Formula, Method, Mass density [g/cm3]
amorphous Si85La15 oxide, an ML model of a learned potential, 2.80
silicon yttrium titanium oxide glass (Si0.48Y0.45Ti0.07O1.775), an ML model of a learned potential, 3.74
amorphous S25Ga12Si3Te60, an ML model of a learned potential, 4.88
"S-Ga-As glass (5 at.% Ga and 5 at.% As, balance S)", an ML model of a learned potential, 2.20
"Se-Ge-Te glass (28 at.% Ge and 10 at.% Te, balance Se)", an ML model of a learned potential, 4.10
amorphous As42La33Al25 oxide, an ML model of a learned potential, 4.57
silicon aluminum yttrium scandium oxide glass (Si0.38Al0.34Y0.15Sc0.13O1.69), an ML model of a learned potential, 3.11
silicon strontium scandium oxide glass (Si0.63Sr0.3Sc0.07O1.665), an ML model of a learned potential, 3.09
amorphous Si96Ta4 oxide, an ML model of a learned potential, 2.39
"Se-S-Si glass (29 at.% S and 17 at.% Si, balance Se)", an ML model of a learned potential, 2.96
amorphous S54Si12Te18O16, an ML model of a learned potential, 2.95
Si-Sr-O glass (cation ratio Si:Sr = 83:17), an ML model of a learned potential, 2.61
aluminum lanthanum silicon tantalum oxide glass (Al0.4La0.35Si0.16Ta0.09O1.67), an ML model of a learned potential, 4.77
amorphous Si34Y32Sr20Ti14 oxide, an ML model of a learned potential, 3.98
"Te-Si glass (49 at.% Si, balance Te)", an ML model of a learned potential, 4.06
Ge-Ta-O glass (cation ratio Ge:Ta = 96:4), an ML model of a learned potential, 3.30